Rough figures, taken from calculations and perturbed at random

## 4H-carborundum, $\mathrm{H_{i}}$–$\mathrm{Ge_{Si}}$ center
approximate HSE06 results
transition level above valence band (+1/-1): 1.8 eV

## hafnium(IV) silicate (I4$_{1}$/amd, no. 141), $\mathrm{Ti_{Hf}}$–$\mathrm{Al_{Si}}$ center
approximate HSE06 results
transition level above valence band (+1/0): 0.71 eV

## wurtzite gallium mononitride (P6$_{3}$mc, no. 186), $\mathrm{Vac_{Ga}}$–$\mathrm{B_{Ga}}$ center
approximate HSE06 results
remark: B_Ga–v_Ga can rearrange into a lower defect
transition level above valence band (0/-1): 0.87 eV

## indium gallium zinc oxide (P2/m, no. 10), $\mathrm{Hf_{In}}$–$\mathrm{Ga_{Zn}}$ center, alloy in an ordered configuration
approximate HSE06 results
binding energy (positive if they attract) (between neutral defects): -0.53 eV

## alpha-quartz silicon(IV) oxide (P3$_{2}$21, no. 154), $\mathrm{Hf_{Si}}$–$\mathrm{C_{Si}}$ center
approximate HSE06 results
remark: C_Si–Hf_Si can rearrange into a lower defect
transition level above valence band (+1/0): 0.5 eV

## diamond-cubic elemental silicon, $\mathrm{Ge_{i}}$ diffusion, neutral
approximate r2SCAN results
migration barrier (in all three dimensions): 0.27 eV

## corundum aluminium oxide, $\mathrm{As_{i}}$ diffusion, -1 charge state
approximate HSE06 results
migration barrier (in all three dimensions): 1.32 eV

## hafnium dioxide (Pca2$_{1}$, no. 29), $\mathrm{La_{Hf}}$–$\mathrm{C_{O}}$ center
approximate HSE06 results
transition level below conduction band (0/-1): 3.14 eV

## anatase (titanium(IV) oxide), $\mathrm{F_{O}}$–$\mathrm{Al_{Ti}}$ center
approximate HSE06 results
binding energy (positive if they attract) (between neutral defects): 3.12 eV

## GaP (F-43m), Sn migration by the interstitial mechanism, zinc-blende, charge 0
approximate r2SCAN results
migration barrier (in all three dimensions): 0.95 eV

## monoclinic zirconium oxide, $\mathrm{F_{i}}$–$\mathrm{C_{O}}$ center
approximate HSE06 results
remark: C_O–F_i(-1) can rearrange into a lower defect; the host may rearrange around C_O–F_i(-1); C_O–F_i can rearrange into a lower defect
transition level above valence band (-1/-3): 3.58 eV

## SiGe (F-43m), Ta migration by the interstitial mechanism, ordered zinc-blende, charge +1, unpaired electrons: 2
approximate r2SCAN results
migration barrier (in all three dimensions): 1.86 eV

## Si2N2O (Cmc21), P migration by the interstitial mechanism, orthorhombic, charge -1
approximate r2SCAN results
migration barrier (along [0 0 1]): 1.48 eV

## cubic yttrium(III) oxide (Ia$\bar{3}$, no. 206), $\mathrm{Hf_{Y}}$–$\mathrm{F_{O}}$ center
approximate HSE06 results
binding energy (positive if they attract) (Fermi level at the host's own trapped hole's level): -0.63 eV

## ordered Hf$_{0.5}$Zr$_{0.5}$O$_{2}$ (Pc, no. 7), $\mathrm{Ga_{Hf}}$ center, alloy in an ordered configuration
approximate HSE06 results
remark: the host may rearrange around Ga_Hf(+1)
transition level above valence band (+1/0): 0.65 eV

## diamond-cubic Ge (Fd-3m), C on Ge's site next to N on Ge's site
approximate HSE06 results
binding energy (positive if they attract) (C_Ge(0) + N_Ge(-1) → C_Ge–N_Ge(-1)): 0.73 eV

## cubic indium sesquioxide, $\mathrm{Zn_{In}}$–$\mathrm{Sn_{In}}$ center
approximate HSE06 results
binding energy (positive if they attract) (Sn_In(+1) + Zn_In(0) → Sn_In–Zn_In(+1)): 0.17 eV

## zincite (zinc monoxide), $\mathrm{Li_{Zn}}$–$\mathrm{Ag_{Zn}}$ center
approximate HSE06 results
transition level above valence band (-1/-2): 1.67 eV

## CoSi2 (Fm-3m), Zr migration by the vacancy mechanism, fluorite-type, on Co's site, paired with a vacancy of Co
approximate r2SCAN results
migration barrier (in all three dimensions): 2.65 eV

## zinc-blende indium monophosphide, $\mathrm{Zn_{In}}$–$\mathrm{P_{In}}$ center
approximate HSE06 results
binding energy (positive if they attract) (P_In(+1) + Zn_In(-1) → P_In–Zn_In(0)): 0.19 eV

## hcp elemental ruthenium, diffusion of the $\mathrm{Ge_{Ru}}$-$\mathrm{Vac_{Ru}}$ complex
approximate r2SCAN results
migration barrier (in all three dimensions): 1.66 eV

## GaAs (F-43m), P migration by the interstitial mechanism, zinc-blende, charge +1
approximate r2SCAN results
migration barrier (in all three dimensions): 0.87 eV

## h-BN (P63/mmc), C on B's site next to O on N's site
approximate HSE06 results
binding energy (positive if they attract) (C_B(0) + O_N(+1) → C_B–O_N(+1)): -0.73 eV

## w-aluminium nitride, $\mathrm{Hf_{Al}}$–$\mathrm{Hf_{Al}}$ center
approximate HSE06 results
transition level above valence band (-1/-2): 5.65 eV